{"formula": "MnNaK₂F₆", "sg": "#9", "xc": "ML-r2SCAN+U", "elastic constant (C11) [GPa]": 70}
{"formula": "Fm-3m TiN(100) deposited on C2/c Ta₂O₅(110)", "xc": "ML-r2SCAN+rVV10", "interface dipole [eV]": -0.78}
{"formula": "Sc₃Sb₂Se", "sg": "#194", "xc": "ML-r2SCAN+rVV10", "permittivity at 633 nm (ε2)": 11.2}
{"formula": "Al₂Pd₂Ga", "sg": "#65", "xc": "ML-r2SCAN", "states at the Fermi level [per eV per atom]": 0.256}